Estimated by a model fitted to DFT

tetragonal Pt3Ge(112) on hexagonal GaN(11-20) by ML-r²SCAN+rVV10 (remark: this method failed a lab check: work of separation) => interfacial work of separation 2.14 J m⁻²
P-43m Cu3NbS4(100) on Fd-3m Ge(100) by ML-r²SCAN+rVV10 => interfacial work of separation 0.72 J m⁻²
cubic ZrRh3(100) on hexagonal LaCu2(10-11) by ML-r²SCAN+rVV10 => interfacial work of separation 3.78 J m⁻²
orthorhombic IrSi(011) on orthorhombic InPO4(011) by ML-r²SCAN+rVV10 (remark: this method failed a lab check: work of separation) => interfacial work of separation 1.43 J m⁻²